Estimated by a model fitted to DFT

* Fm-3m YSe(100) on F-43m SiC(100): estimated r²SCAN+rVV10 (remark: this method failed a lab check: work of separation) ideal work of separation 3.41 J m⁻²